Task: estimate the ML-r²SCAN+U result for CoGaO<sub>3</sub> (space group R-3) (T = 300 K).
Answer: monoisotopic lattice thermal conductivity 25 W m-1 K-1